A Li interstitial defect (Liᵢ) in GeO₂ (P3₁21) (at the defect's most favorable μ limit) was studied in ML-r2SCAN with HSE06 band edges (remark: further charges may be stable), where its ΔH_f (E_F = E_VBM + E_g/2) equals -0.8 eV. Within ML-hybrid DFT (HSE06), antisite Na on the Zn sublattice (NaZn) in Na₂ZnSiS₄ (Pc) (remark: further charges may be stable) is found to have a (0/-) acceptor level above the valence band of 0.6 eV.